Estimated by a model fitted to DFT

formula, method, remark, work of separation [J/m2]
Sr(001) on SnO2(110) (rutile structure), ML-predicted r²SCAN+rVV10, this method failed a lab check: a work of adhesion's change between two substrates, 2.49
Tl(0001) on TiO2(110) (brookite structure), ML-predicted r²SCAN+rVV10, this method failed a lab check: a work of adhesion's change between two substrates, 0.64